ML estimates for real and hypothetical materials

We ran ML-r2SCAN meta-GGA on Ba3Zn4Cu3Si8Rh4 (space group I-43m) and found that its stiffness coefficient c12 is 69 GPa.

We ran ML-r2SCAN meta-GGA on B2CNi2Pa (space group P4/mbm) and found that its stiffness coefficient c12 is 185 GPa.

We ran ML-r2SCAN meta-GGA on the Au-Sn-Bi compound AuSn5Bi4 (space group P-1) and found that its stiffness coefficient c12 is 36 GPa.

When B2EuO6Sn (space group R-3) is calculated with ML-r2SCAN meta-GGA, the stiffness coefficient c12 is 104 GPa.